{"formula": "MgPdPt2O6", "sg": "Cmmm", "case": "(130) surface", "xc": "ML-r²SCAN", "surface energy [J/m²]": 1.60}